Machine-learning estimates, not calculations

With surrogate r²SCAN+rVV10, we obtain for NbAs(001) covered by Pd₃B(110) an ideal work of separation (W_sep) of 4.09 J m-2.